{"formula": "BeTe(110)–Hf₃Rh₅ interface", "xc": "ML-r²SCAN with HSE06 band edges", "remark": "this method failed a lab check", "electron barrier [eV]": 1.67}
{"formula": "NdGeAsO6", "sg": "P312", "xc": "ML-DFT (r2SCAN)", "electronic permittivity by r2SCAN": 3.67}
{"formula": "Mn₂PS₂ (2L)", "xc": "ML-r²SCAN+rVV10", "remark": "this method failed a lab check", "work of separation [J/m²]": 0.386}
{"formula": "Zr", "sg": "No. 194", "case": "Sc at infinite dilution", "xc": "ML-DFT (r2SCAN)", "heat of solution from its element [eV]": -0.02}
{"formula": "Ba₂BiAlSe₅", "sg": "No. 62", "xc": "ML-r²SCAN+rVV10", "hole mass [m_e]": 2.28}
{"formula": "Cd₂InSbS₂(010) surface", "sg": "No. 36", "xc": "ML-r²SCAN+rVV10", "ionization potential [eV]": 5.27}
{"formula": "glassy Si₁₇Te₁₂Se₄₉S₂₂", "xc": "ML-DFT (r2SCAN)", "remark": "a learned potential made the glass", "static dielectric constant": 8.1}
{"formula": "Sc₂NpRuO₆", "sg": "No. 14", "xc": "ML-DFT (r2SCAN)", "hole mass [m_e]": 6.7}
{"formula": "Hf4TeO10", "sg": "P-1", "xc": "ML-hybrid DFT (HSE06)", "estimated band gap [eV]": 4.40}
{"formula": "TiNbVW(331) surface", "sg": "No. 216", "xc": "ML-DFT (r2SCAN)", "work function [eV]": 3.96}
{"formula": "SmPd2Al3", "sg": "P6/mmm", "xc": "ML-DFT (r2SCAN)", "remark": "without LO-TO splitting", "highest zone-center phonon frequency [cm⁻¹]": 383}
{"formula": "Au₂BiP₂", "sg": "No. 12", "xc": "ML-DFT (r2SCAN)", "formation energy [eV per atom]": -0.06}
{"formula": "SeOF₂(100) surface", "sg": "No. 4", "xc": "ML-r²SCAN+rVV10", "ionization potential [eV]": 8.61}
{"formula": "Ge/HgZnSe (Hg content 6.25%) heterojunction (substrate: GaAs(001))", "xc": "ML-HSE06+SOC", "remark": "this method failed a lab check", "electron barrier from the first layer into the second [eV]": -0.02}
{"formula": "Nd₆P₄Te(010) surface", "sg": "No. 63", "xc": "ML-DFT (r2SCAN)", "surface energy [J/m²]": 0.76}
{"formula": "CuS₂", "sg": "No. 194", "case": "neutral vacant Cu site, μ_Cu at the Cu-rich limit", "xc": "ML-r²SCAN+rVV10", "formation energy [eV]": 0.85}